Estimates, from a fitted model

Columns: ML-estimated volume per atom [Å³ per atom]; ML-estimated bulk modulus K [gigapascals]; ML-estimated coefficient of thermal conductivity [W m⁻¹ K⁻¹]; ML-estimated melting point [K]
BNi4O8P 9.90 149 4.32 1722
Cd5ClLu3O9 (Cm, No. 8) 14.45 122 2.45 1776
Co3NO4Se9Sn3 23.1 33.6 1.55 927
Cs2SnBr3Cl3 33.4 10.5 0.58 773
RhSc2 19.59 97 14.7 1529
CeHfSn 27.0 67 3.41 1989
Cr2H10C2S2O7 10.23 28.4 1.79 660
As2Li4NO7Yb 11.96 65 2.67 1282
BeBi2S4 23.1 35.8 0.88 1060
Al0.03Fe1.97O3 10.10 213 9.9 1760
Cl5Ga2LiO 23.3 16.4 1.39 577
BH8IO3Zr7 11.98 108 12.3 1686
K2FeH4S2O10 11.90 33.9 1.53 731
Ba6Ge3Pd2Se10Te6 30.4 31.3 0.65 1177
CsF4GeHO 16.03 19.6 1.00 630
Nd5Si3N9 (Cmce) 13.68 144 3.43 1924
CsPb0.78Pt0.22Br3 37.4 14.0 0.226 842
NdRh3C2 13.63 196 16.4 1846
LiZr2Cd6Se4Br13 29.0 22.3 0.59 843
ZrP1.8Se0.2 17.42 134 5.9 1777
HoMn5 15.44 90 4.77 1432
Ba2MnO6Sb 13.58 135 3.26 1959
Nd2CdS2 24.6 67 11.1 1709
BHg2 17.69 59 19.0 681
La3Zn2 29.3 36.4 8.6 958
Ta3TlTe3 25.6 42.1 2.17 1463
Sr2Ni12P7 13.25 149 8.9 1522
KMo3Sn8 23.6 63 4.14 1182
AgH9I2NO7 11.78 17.7 0.67 410
BaCuH6O5 9.83 37.2 1.56 776
Fe2Na2O9Te3 (P63/m, No. 176) 14.87 38.7 1.74 1016
CrGaO8Pt2 10.47 227 9.6 1426